Estimated by a model fitted to DFT

{"formula": "ZnSnAs2(110) on an InSe(0001) (P63/mmc) substrate", "xc": "ML-r2SCAN+rVV10", "interfacial work of separation [J/m^2]": 0.19}
{"formula": "Cu2SnTe3(010) on a Mg2PN3(100) substrate", "xc": "ML-r2SCAN+rVV10", "remark": "this method failed a lab check: work of separation", "interfacial work of separation [J/m^2]": 0.51}
{"formula": "Mo3Ge(100) on a Ca2Ge(001) substrate", "xc": "ML-r2SCAN+rVV10", "remark": "this method failed a lab check: work of separation", "interfacial work of separation [J/m^2]": 2.18}
{"formula": "Nb3Te(110) on a Tm2O3(110) substrate", "xc": "ML-r2SCAN+rVV10", "remark": "this method failed a lab check: work of separation", "interfacial work of separation [J/m^2]": 2.6}
{"formula": "HfB2(11-20) on a hexagonal C(0001) substrate", "xc": "ML-r2SCAN+rVV10", "interfacial work of separation [J/m^2]": 0.65}
{"formula": "BaAg2(121) on a NiB(010) substrate", "xc": "ML-r2SCAN+rVV10", "interfacial work of separation [J/m^2]": 1.96}
{"formula": "CoAl(111) on a LaOF(101) substrate", "xc": "ML-r2SCAN+rVV10", "remark": "this method failed a lab check: work of separation", "interfacial work of separation [J/m^2]": 1.68}
{"formula": "HfS3(001) on a CuBSe2(101) substrate", "xc": "ML-r2SCAN+rVV10", "interfacial work of separation [J/m^2]": 0.43}